Learned estimates of DFT results for real and hypothetical materials (not calculations):

Formula; Space group; Method; E_form [eV atom⁻¹]
LaLi2YSe4; P3121, trigonal; ML-r²SCAN; -2.0
PbCr2TeO8; Cmmm, orthorhombic; ML-r2SCAN+U; -1.7
Pr14Zr4Mo7C17; P3m1, trigonal; ML-r²SCAN; -0.4
Tl2GeSe4; I222; ML-r2SCANh; -0.4
Cd2CrRe2O12; Imma, orthorhombic; ML-r²SCAN; -1.7
In4Hg3Bi2C6N12; P-43m, cubic; ML-r2SCAN+rVV10; 0.2
Zr3Ta3Nb7Ni3; Pna21, orthorhombic; ML-r²SCAN; -0.1
Sc7AgPb2C3; I4/mcm, tetragonal; ML-r²SCAN; -0.6
Cs3Zn2CoF9; P4/mmm; ML-r2SCAN+U; -2.8
C9H9NNaO7PS; P-1, triclinic; ML-r2SCAN+rVV10; -0.7
Ni2Te2BrI; Pmm2; ML-r2SCAN+rVV10; -0.3
Mg3Nb; Pnma; ML-r²SCAN; 0.1
Sc4In2ThAs; P-3m1; ML-r²SCAN; -0.7
Hf3Zr3Al2; R32, rhombohedral; ML-GGA-PBEsol; -0.2
Si2BP; P2221, orthorhombic; ML-optB86b-vdW; -0.1
NbCu3P2; Cm; ML-r2SCAN+rVV10; -0.4
KCaInP2; P1; ML-r2SCAN+rVV10; -0.8
Rb4PaCl4; C2/m, monoclinic; ML-r2SCAN+rVV10; -1.8
Co5Ge2; C2/m; ML-r²SCAN; 0.0
Sr8AsRuPt2O2; P-1; ML-r2SCAN+rVV10; -1.3
Ce4Hf3U9C8S8; P3m1, trigonal; ML-r²SCAN; -1.3
CsLaTi2O6; Pm-3m; ML-r2SCAN+rVV10; -3.3
Mo2Cr3Yb4; P21/c; ML-r²SCAN; 0.2
Sr6SnZn; C2/m, monoclinic; ML-r2SCAN+rVV10; -0.2